Note: every value here is a machine-learned estimate of the named method's result; none was calculated or measured. Some random noise has been added.

This section concerns the 1NN complex of substitutional O on the Mo site with B on the Te sublattice in monolayer MoTe2, whose neutral-pair binding energy in surrogate HSE06 is about 2.49 eV.
In the case of the S interstitial paired with the Cl-on-As substitution at nearest-neighbour distance in zinc-blende AlAs, the association energy (energy released on pairing, with all species neutral) from surrogate HSE06 is 2.95 eV.
With the surrogate HSE06 functional, the neutral-pair binding energy for Mn substituting for Mo directly beside H occupying one S site in bulk 2H-MoS2 works out to 1.2 eV.
In this work, the defect-pair binding energy (all species neutral, positive for attraction) for an adsorbed Co atom paired with an adsorbed S atom at nearest-neighbour distance in monolayer WS2 at the surrogate HSE06 level is about 2.6 eV.
The surrogate HSE06 number for the neutral complex binding energy of a single Br atom replacing C paired with substitutional Y on the C site at nearest-neighbour distance in diamond is 6.2 eV.
Result for the first-neighbour pair formed by an extra Zn atom between lattice sites and the Mo_i defect in θ-Al2O3, surrogate HSE06 level, pair stabilization energy (energy saved by combining two neutral defects into a neutral complex): 0.7 eV.
Next is Y on the Ge sublattice next to Na at an interstitial site in GeO2 (P3121), where surrogate HSE06 puts the pair binding strength (energy by which the neutral pair lies below its separate neutral constituents) at about 5.26 eV.
For the neutral-pair binding energy (positive when the pair is more stable than its separate neutral parts) for B on the Ga sublattice directly beside the Mn_i defect in InGaZnO4, the surrogate HSE06 value is 1.3 eV.
For N at an interstitial site and As on the O sublattice side by side in β-Ga2O3, the complex binding energy (sum of the two neutral formation energies minus that of the neutral pair) expected from surrogate HSE06 is 1.2 eV.
The surrogate HSE06 defect-pair binding energy (all species neutral, positive for attraction) for the 1NN complex of the Sb_Be substitutional defect with an empty O lattice site in wurtzite BeO is about 4.0 eV.
The entry for the Cu interstitial as a nearest neighbour of substitutional Be on the Si site in SiO2 (P3221) records the surrogate HSE06 pair dissociation energy (energy needed to split the neutral pair into isolated neutral defects) as 6.9 eV.
For the nearest-neighbour pair of Si at a site normally held by Mo and one Al atom adsorbed on the sheet in monolayer MoTe2 (remark: all defects neutral), the defect-defect binding energy expected from surrogate HSE06 is 2.9 eV.
The binding energy (energy released when two neutral defects form a neutral pair) for the Pt_i defect next to the Br_Se substitutional defect in ZnSe, according to surrogate HSE06, is 0.75 eV.
Checked the surrogate HSE06 defect-defect binding energy for a complex of an interstitial Ti atom and the Si_S substitutional defect at nearest-neighbour separation in WS2 (P63/mmc) (remark: all defects neutral) and got 2.39 eV.
